Learned estimates of DFT results for known or invented materials (not calculations).

[ML-r²SCAN+rVV10] silicon barium oxynitride glass (Ba/(Si+Ba) = 0.39, N/(N+O) = 0.49) (remark: a learned potential made the glass): average cation coordination number = 5.23
[ML-r²SCAN+rVV10] monoclinic BaAs2 (P21/m, monoclinic): mean imaginary dielectric constant ε₂ due to interband transitions at wavelengths of 800 to 2500 nm = 5.4
[ML-r²SCAN+U shifted to the HSE06 gap] monoclinic Li3V5O8 (C2/m, monoclinic): threshold energy for direct absorption of 1 per micrometer = 1.55 eV
[ML-r²SCAN] orthorhombic Nb2Ni9Ga (C222, orthorhombic): elastic stiffness constant C11 = 325 GPa
[ML-r²SCAN] rhombohedral YIn2MgCu4 (R-3m, rhombohedral): ε_2^inter(1 eV) = 28.9
[ML-r²SCAN with HSE06 band edges] ScNi on O-terminated diamond(001) (remark: this method failed a lab check): p-type Schottky barrier = 1.77 eV
[ML-r²SCAN with HSE06 band edges] Zr3Fe on top of silicon (110) (remark: this method failed a lab check): p-type Schottky barrier = 0.78 eV
[ML-r²SCAN+rVV10, against HSE06's band edges] monoclinic TiO3 (P21/m, monoclinic), interstitial zinc atom: deepest defect level measured from the nearest band edge = 0.79 eV
[ML-r²SCAN] La2Nd3Th3Pd3 (P-4m2): 450 nm reflectance = 59.4 %
[ML-r²SCAN with HSE06 band edges] rhombohedral ScGaO3 (R-3c, rhombohedral), interstitial oxygen (remark: further charges may be stable): transition level ε(0/-) measured down from the CBM = 2.95 eV
[ML-r²SCAN] monoclinic UTi2Tl2Pt2S10 (C2/m, monoclinic): mean atomic volume = 23.3 Å³/atom
[ML-r²SCAN+U shifted to the HSE06 gap] monoclinic AgCaMnF6 (C2/c, monoclinic): ideal PCE at 0.5 μm absorber thickness (direct transitions only) = 10.8 %